Calculated results with some random noise added

Compound, Symmetry, Case, Method, Remark, Result
alpha-quartz silica, No. 154, (Mg_Si + H_i) complex, approximate HSE06, -, binding energy E_b for (Mg_Si–H_i) (q = -1) formed from Mg_Si (q = -2) + H_i (q = +1) (positive means attraction) 2.81 eV
orthorhombic hafnium oxide, No. 29, (H_i + H_i) complex, approximate HSE06, -, binding energy E_b for (H_i–H_i) (q = 0) formed from H_i (q = -1) + H_i (q = +1) (positive means attraction) 0.57 eV
4H-SiC, P63mc, vacancy of Si next to interstitial O, approximate HSE06, v_Si–O_i(0) can rearrange into a lower defect; v_Si–O_i can rearrange into a lower defect; v_Si can rearrange into a lower defect, binding energy E_b for E_F = E_v + E_g/2 (positive means attraction) 3.09 eV
m-zirconia, -, (Cl_O + Y_Zr) complex, approximate HSE06, the host may rearrange around Cl_O–Y_Zr(+2); the host may rearrange around Cl_O(+3), binding energy E_b for (Cl_O–Y_Zr) (q = +2) formed from Cl_O (q = +3) + Y_Zr (q = -1) (positive means attraction) 0.96 eV
wurtzite GaN, P63mc, In on Ga's site next to interstitial Li, approximate HSE06, -, "binding energy E_b for n-type limit, E_F = E_c (positive means attraction) -0.03 eV"
wurtzite AlN, P63mc, Ca on Al's site next to Zn on Al's site, approximate HSE06, -, binding energy E_b for (Ca_Al–Zn_Al) (q = -2) formed from Ca_Al (q = -1) + Zn_Al (q = -1) (positive means attraction) -0.27 eV
zinc-blende GaAs, F-43m, As on Ga's site next to Sn on Ga's site, approximate HSE06, -, binding energy E_b for neutral pair from neutral constituents (positive means attraction) -0.14 eV
beta-Ga2O3, C2/m, Be on Ga's site next to Hf on Ga's site, approximate HSE06, -, binding energy E_b for (Be_Ga–Hf_Ga) (q = +1) formed from Be_Ga (q = 0) + Hf_Ga (q = +1) (positive means attraction) 0.33 eV